Machine-learning estimates, not calculations

ML-predicted HSE06 run on HfSiO4 (I41/amd), vacancy of Si next to interstitial C finished: energy released by the reaction v_Si(0) + C_i(+2) → v_Si–C_i(+2) = 6.75 eV
ML-estimated HSE06 run on monoclinic HfO2, In atom occupying a Hf site next to P replacing an O atom finished: binding energy for E_F pinned at the conduction band's bottom = 0.23 eV
ML-HSE06 run on low quartz (SiO2), Be on Si's site next to Sn on Si's site finished: binding energy with pair and constituents neutral = 0.82 eV
ML-predicted HSE06 run on silicon, nearest-neighbor pair of Ba substituting for Si and As in place of one Si atom finished: binding energy for As_Si(+1) + Ba_Si(+1) → As_Si–Ba_Si(+2) = 0.53 eV
ML-predicted HSE06 run on 4H-SiC (P63mc), single Mg atom replacing Si in the first coordination shell of one Na atom in place of a host Si atom finished: binding energy with pair and constituents neutral = 0.71 eV
surrogate HSE06 run on zinc-blende ZnS (F-43m), complex of N on the S sublattice and substitutional F on the S site at nearest-neighbour separation finished: binding energy associated with F_S(-1) + N_S(-1) → F_S–N_S(-2) = -0.1 eV
estimated HSE06 run on In0.5Ga0.5As, with In and Ga in alternate (001) planes (the real alloy is mostly random), Al_Ga-Sn_In complex finished: binding energy for Al_Ga(0) + Sn_In(+1) → Al_Ga–Sn_In(+1) = -0.02 eV
surrogate HSE06 run on hexagonal La2O3 (P-3m1), substitutional tin on the lanthanum sublattice next to strontium at a lanthanum site finished: binding energy (positive if they attract) (between neutral defects) = 3.98 eV
ML-estimated HSE06 run on monoclinic ZrO2, W replacing a Zr atom beside Ca in place of one Zr atom finished: complex binding energy for total charge 0 = 1.1 eV
ML-predicted HSE06 run on beta-Si3N4 (P63/m), Sn on Si's site next to Sn on Si's site finished: stabilization energy of the pair in Sn_Si(0) + Sn_Si(0) → Sn_Si–Sn_Si(0) = -0.18 eV
ML-estimated HSE06 run on rutile GeO2, calcium in place of one germanium atom paired with the oxygen vacancy finished: neutral complex dissociation energy = 5.59 eV
ML-estimated HSE06 run on 2H-WS2 (P63/mmc), P-on-W substitution and Nb occupying one W site on neighbouring sites finished: association energy for Nb_W(-1) + P_W(0) → Nb_W–P_W(-1) = 0 eV